{"compound": "Zr6RhGa2", "space_group": "P-62m", "method": "ML-DFT (r2SCAN)", "estimated band gap [eV]": 0.00}
{"compound": "Hf2Si3", "space_group": "Immm", "method": "ML-DFT (r2SCAN)", "estimated band gap [eV]": 0.00}
{"compound": "Ag2 Al1 In1 S3 Se1", "space_group": "P1", "method": "ML-DFT (r2SCAN)", "estimated band gap [eV]": 1.47}
{"compound": "Cu1 Pd1 V3", "space_group": "I4mm", "method": "ML-DFT (r2SCAN)", "estimated band gap [eV]": 0.00}